# Predictions of a model fitted to DFT for known or invented materials (not calculations)

* Ho3CrWO6S3(10-10) slab (space group P63/m): ML-DFT (r2SCAN) occupied surface-state level above the bulk VBM 0.52 eV
* Sr3Ni2Zn7 (space group R-3m): ML-DFT (r2SCAN) Im ε_inter at ħω = 5 eV 4.2